Surrogate-model predictions

| compound | symmetry | system | method | remark | result |
|---|---|---|---|---|---|
| wurtzite GaN | - | extra O atom between lattice sites directly beside the As_N substitutional defect | surrogate HSE06 | - | defect-pair binding energy for As_N(+1) + O_i(+1) → As_N–O_i(+2) 1.07 eV |
| monoclinic ZrO2 | P21/c | F_O-Mn_i pair | surrogate HSE06 | - | energy gain upon F_O(0) + Mn_i(-1) → F_O–Mn_i(-1) 0.3 eV |
| θ-Al2O3 | - | nearest-neighbour pair of Sc on the Al sublattice and F on the O sublattice | surrogate HSE06 | shallow levels aren't counted | transition level above valence band (+1/-1) 5.7 eV |
| 3C-SiC | - | Cl_Si-Na_C complex | estimated HSE06 | - | binding energy (positive if they attract) (Cl_Si(+1) + Na_C(-1) → Cl_Si–Na_C(0)) 3.29 eV |
| β-Si3N4 | - | Al atom occupying a Si site next to an Al atom occupying a Si site | ML-HSE06 | - | energy gain upon Al_Si(-1) + Al_Si(0) → Al_Si–Al_Si(-1) 0.24 eV |
| diamond cubic Si | Fd-3m | P on the Si sublattice and substitutional Ga on the Si site side by side | ML-HSE06 | - | stabilization energy of the pair in Ga_Si(-1) + P_Si(+1) → Ga_Si–P_Si(0) 0.78 eV |
| ZnTe | F-43m | Re_Zn substitutional defect and N substituting for Te side by side | surrogate HSE06 | - | binding energy evaluated at mid-gap 0.7 eV |
| crystalline InGaZnO4, with Ga and Zn ordered in rows | - | Zn vacancy beside a missing In atom | ML-estimated HSE06 | shallow levels aren't counted | -1/-2 ionization level above the VBM 1.56 eV |
| monoclinic HfO2 | P21/c | complex of cadmium at a hafnium site and scandium substituting for hafnium | ML-predicted HSE06 | - | binding energy (positive if they attract) (between neutral defects) 0.74 eV |
| zinc-blende GaP | - | vacancy of Ga next to interstitial Fe | ML-estimated HSE06 | - | Fermi-level-dependent binding energy at the conduction band's bottom 1.03 eV |
| zinc-blende InP | F-43m | complex of an extra, interstitial Co atom and an extra, interstitial H atom | ML-HSE06 | - | binding energy of the complex formed via Co_i(+1) + H_i(-1) → Co_i–H_i(0) 0.98 eV |
| magnesium oxide | - | defect pair of interstitial vanadium and interstitial C | estimated HSE06 | shallow levels aren't counted | (2+/1+) thermodynamic transition level above the valence band edge 3.24 eV |